Predictions of a model fitted to DFT for possibly hypothetical materials (not first-principles results):

## YF3(010)/Sr3GeO(100) heterojunction
ML-r2SCAN+rVV10 with HSE06 band edges results
valence-band edge of YF3 above that of Sr3GeO: -7.2 eV

## cubic CuRh6Se [Fm-3m, no. 225]
ML-DFT (PBEsol) results
shear modulus μ: 100 GPa

## BiSb3O9 [P21/m], N on O's site
ML-HSE06 hybrid DFT results
remark: further charges may be stable
trap level Et − Ev (0/-): 1.6 eV

## β-Al0.75Ga1.25O3–β-Al0.5In0.25Ga1.25O3 heterointerface, strained to β-AlGaO3 (001)
an ML model of a dielectric-dependent hybrid + SOC results
remark: this method failed a lab check
valence-band edge of β-Al0.75Ga1.25O3 above that of β-Al0.5In0.25Ga1.25O3: -0.2 eV

## ZnSe(100) with a RuO2(110) overlayer
ML-r2SCAN+rVV10 results
remark: this method failed a lab check
ideal work of separation (W_sep): 1.0 J/m2

## rhombohedral Sr2Mg2FeSnGePd2 [R-3m, no. 166]
ML-r2SCAN meta-GGA results
predicted bandgap energy: 0.0 eV

## monoclinic RhP2 [P21/c, no. 14], Se_P, defect formation energy minimized over growth conditions
ML-r2SCAN with HSE06 band edges results
remark: further charges may be stable
formation energy with the Fermi level at midgap: 0.4 eV

## monoclinic La8Ga2Ge [C2/m, no. 12]
ML-r2SCAN meta-GGA results
predicted bandgap energy: 0.0 eV

## orthorhombic Ru7Nb3O20 [Cmcm, no. 63], neutral V_O, in the oxygen-rich limit
ML-r2SCAN meta-GGA results
ΔEf: 3.8 eV

## Ag2ZnIn2S5 [Cm], V on Zn's site
ML-DD-RSH-CAM results
remark: further charges may be stable
trap level Et − Ev (+/0): 0.9 eV

## tetragonal Na5Au4Zn4 [I4/m, no. 87], neutral V_Na, in the sodium-rich limit
ML-r2SCAN meta-GGA results
ΔEf: 1.0 eV

## rhombohedral Sr7NiPd2O12 [R32, no. 155]
ML-HSE06 hybrid DFT results
high-frequency dielectric constant ε∞: 4.3